Estimated by a model fitted to DFT

| formula | theory | work per unit area to separate the interface into two free surfaces [J/m2] |
|---|---|---|
| P4/nmm BiOBr (001) deposited on I4̄ Cu₂ZnSnS₄ (100) | ML-r²SCAN+rVV10 | 0.2 |